Surrogate-model predictions

Q: What does ML-r²SCAN+rVV10 give for tetragonal Ta₂Ni(211) on top of tetragonal CaMoO₄(112) (remark: this method failed a lab check: work of separation)?
A: The ideal work of separation (W_sep) is 2.1 J/m^2.

Task: estimate the ML-r²SCAN+rVV10 result for tetragonal TaO₂(110) on top of cubic FeRh(110).
Answer: ideal work of separation (W_sep) 1.91 J/m^2

Q: What does ML-r²SCAN+rVV10 give for trigonal SrMg₂Bi₂(0001) on top of cubic SrF₂(111)?
A: The ideal work of separation (W_sep) is 0.61 J/m^2.

Q: What does ML-r²SCAN+rVV10 give for cubic BaO(100) on top of kesterite Cu₂ZnSnS₄(001)?
A: The ideal work of separation (W_sep) is 1.19 J/m^2.

Task: estimate the ML-r²SCAN+rVV10 result for monoclinic HfTe₃(001) on top of fcc Pd(111).
Answer: ideal work of separation (W_sep) 1.86 J/m^2

Q: What does ML-r²SCAN+rVV10 give for tetragonal TiAlN₂(001) [rock salt (100)] on top of orthorhombic Sr₃Sn₂O₇(100) (remark: this method failed a lab check: work of separation)?
A: The ideal work of separation (W_sep) is 1.9 J/m^2.

Q: What does ML-r²SCAN+rVV10 give for orthorhombic Cr₃C₂(001) on top of hexagonal PtSb(10-10)?
A: The ideal work of separation (W_sep) is 2.49 J/m^2.

Q: What does ML-r²SCAN+rVV10 give for rhombohedral Ti₅Al₂C₃(0001) on top of AlB2-type ThNi₂(0001)?
A: The ideal work of separation (W_sep) is 4.7 J/m^2.

Q: What does ML-r²SCAN+rVV10 give for cubic LaH₂(110) on top of cubic BaSnO₃(100) (remark: this method failed a lab check: work of separation)?
A: The ideal work of separation (W_sep) is 2.8 J/m^2.

Q: What does ML-r²SCAN+rVV10 give for trigonal PtSe₂(0001) on top of orthorhombic BiVO₄(001) (remark: this method failed a lab check: work of separation)?
A: The ideal work of separation (W_sep) is 0.32 J/m^2.

Q: What does ML-r²SCAN+rVV10 give for δ-Ni₂Si(101) on top of hexagonal WN(10-10)?
A: The ideal work of separation (W_sep) is 2.12 J/m^2.

Q: What does ML-r²SCAN+rVV10 give for hexagonal Ti(0001) on top of hexagonal NbSi₂(0001)?
A: The ideal work of separation (W_sep) is 4.62 J/m^2.

Task: estimate the ML-r²SCAN+rVV10 result for F-43m ZnS(110) on P-31m BaSb2O6(10-11).
Answer: ideal work of separation (W_sep) 0.76 J/m^2

Task: estimate the ML-r²SCAN+rVV10 result for cubic VN(100) on top of rhombohedral Ca₂AsI(10-14) (remark: this method failed a lab check: work of separation).
Answer: ideal work of separation (W_sep) 0.85 J/m^2

Task: estimate the ML-r²SCAN+rVV10 result for cubic ZrMo₂(110) on top of β-TeO₃(01-12) (remark: this method failed a lab check: work of separation).
Answer: ideal work of separation (W_sep) 8.18 J/m^2

Task: estimate the ML-r²SCAN+rVV10 result for fcc Cu(110) on top of tetragonal TiAl₃(112).
Answer: ideal work of separation (W_sep) 3.31 J/m^2